formula; symmetry; theory; plasmonic quality factor −ε1/ε2 at 633 nm
triclinic Pt8InAl3Mg; P-1, no. 2; ML-r²SCAN; 0.26
monoclinic SbPu4Te2Se; P2/m, no. 10; ML-r2SCAN+rVV10; 0.00
tetragonal MoMg8; I4/mmm, no. 139; ML-r²SCAN; 0.46
monoclinic Ru35Ni10Y9Sm6; Pm, no. 6; ML-r²SCAN; 0.18